* Y3Si5/BP(001): ML-DFT-r2SCAN specific interface energy γi 0.63 J/m2
* Li3Pd2Ga (space group I41/amd), neutral Li vacancy, Li-rich: ML-DFT-r2SCAN E_f 1.13 eV
* InSb(110)/MgBi4(100) [P4_12_12]: ML-r2SCAN+rVV10 with HSE06 band edges Ev(InSb) - Ev(MgBi4) 0.05 eV
* amorphous Nb49Ti41Pb10 oxide: ML-r2SCAN+rVV10 (remark: a learned potential made the glass) gravimetric density 4.71 g/cm³
* (0 0 1)-oriented tin(II) sulfide surface (space group No. 58): ML-DFT-r2SCAN ionization energy 4.96 eV
* CsTaTe3 (space group No. 194): ML-r2SCAN+rVV10 formation energy -0.72 eV atom⁻¹
* cesium nonachlorodibismuthate (space group No. 164): ML-r2SCAN+rVV10 effective hole mass 1.17 mₑ
* ScAs3 (space group No. 225): ML-DFT-PBEsol intrinsic resistivity at 300 K 26.1 μΩ·cm
* Mo(110) on top of Si3N4(0001) (α-silicon nitride structure): ML-r2SCAN+rVV10 (remark: this method failed a lab check) work of separation (WoS) 3.06 J/m2
* amorphous SiO2/HfO2 with a mixed-oxide dipole layer (50% Mg, 50% Na): ML-DFT-r2SCAN (remark: a learned potential made the glass; this method failed a lab check; the HfO2 is largely crystalline) threshold voltage shift -1.038 V
* ErPt2Mo3 (space group P6/mmm): ML-DFT-r2SCAN formation energy -0.43 eV atom⁻¹
* AlIn3Ag4O8 (space group No. 157), Li_O center: ML-r2SCAN with HSE06 band edges (remark: further charges may be stable) ε(0/-1) − Ev 1.69 eV
* Rh2P(111)/MgO(100) stack: ML-r2SCAN+rVV10 with HSE06 band edges (remark: this method failed a lab check) Schottky barrier Φn 3.71 eV
* Gd3BiO3(100) on SnO2(100): ML-r2SCAN+rVV10 (remark: this method failed a lab check) work of interfacial separation 1.99 J/m2
* Ni2Rh2Pt (space group I4/mmm), (103) surface: ML-RPBE E_ads of CO (RPBE) -1.65 eV
* largely disordered SrZr on amorphous Al2O3 with 7 O/nm² between them: ML-DFT-r2SCAN (remark: a learned potential made the glass) unrelaxed work of separation 2.65 J/m2
* non-crystalline Ga0.28Ge0.37Si0.18Sb0.02S0.15: ML-DFT-HSE06 (remark: a learned potential made the glass) predicted band gap (tail states excluded) 1.82 eV
* (1 3 1)-oriented Na4BaTeO6 surface (space group No. 12): ML-r2SCAN+rVV10 surface energy 0.82 J/m2
* Pd2Si(10-10) on tetragonal GeO2(100): ML-r2SCAN+rVV10 (remark: this method failed a lab check) work of interfacial separation 1.29 J/m2
* (11-21)-oriented Y3PdIn3Ge2 surface (space group No. 189): ML-DFT-r2SCAN workfunction 3.92 eV
* non-crystalline Ta0.76Sn0.24O2.38: ML-r2SCAN+rVV10 (remark: a learned potential made the glass) energy of formation ΔEf -2.76 eV atom⁻¹
* CuAg2Au6 (space group No. 166): ML-DFT-r2SCAN formation energy -0.02 eV atom⁻¹
* ScSe/ZnO(0001): ML-DFT-r2SCAN specific interface energy γi -3.86 J/m2
* HoTe(100) on ZrC(100), coincidence cell 2: ML-r2SCAN+rVV10 (remark: this method failed a lab check) work of interfacial separation 1.30 J/m2